Estimates, from a fitted model

Table. ML-estimated bandgap [eV].
Cs2 Mg1 O6 Se2 = 5.31
CsMg0.27W1.73O6 = 3.50
N2 Ni1 Zn2 = 1.26
LiHSe = 3.94
N3 Zn1 = 4.21
Bi1 Cl1 Se1 = 1.52
TlBi0.39Sb0.61Te2 = 0.14
AlMo0.3Ti1.7O4 = 0.62
Sc2 Te4 Zn1 = 0.59
In2SbTe4 = 0.75
Ba1 La2 O14 W5 = 0.95
Pb0.98Sn0.02Se = 0.18
Cd0.89Hg0.11Se = 1.29
Ga2Se2.91Te0.09 = 2.13
K3.4Cs0.6MnCl6 = 5.22
Cu2.95Sb0.19Si0.81Se4 = 1.11